* ordered PbMg2Cd0.5Zn0.5Se4 (Amm2, no. 38): ML-r2SCAN bulk modulus 48.0 GPa